Estimated by a model fitted to DFT

Calculations on the +2 state of Ba atom at an interstitial site in InP (F-43m) (zinc-blende) with surrogate r2SCAN yield an energy barrier for diffusion (excluding formation) of 1.24 eV. With estimated r2SCAN, we obtain for interstitial zirconium diffusion in Al2O3 (R-3c) (corundum, charge 0) a rate-limiting migration barrier of 2.31 eV. Calculations on Te on O moving with a neighbouring V_O in the 0 charge state in bixbyite Sc2O3 with ML-estimated r2SCAN yield a kinetic barrier to long-range diffusion of 3.93 eV. With estimated r2SCAN, we obtain for Y on the B site paired with a B vacancy with charge -3 in zinc-blende BAs a rate-limiting migration barrier of 3.84 eV. Calculations on Mn_int with charge +3 in rhombohedral YOF with ML-estimated r2SCAN yield an energy barrier for diffusion (excluding formation) of 1.76 eV. With surrogate r2SCAN, we obtain for interstitial tungsten diffusion in SiC (P63mc) (4H, charge +2) a migration enthalpy of 2.7 eV. Calculations on the interstitial Ga atom carrying total charge 0 in WSe2 (bulk 2H) with ML-predicted r2SCAN yield a migration barrier of 1.39 eV. With surrogate r2SCAN, we obtain for P(i)(-1) in CdTe (zinc-blende) a migration barrier of 0.71 eV.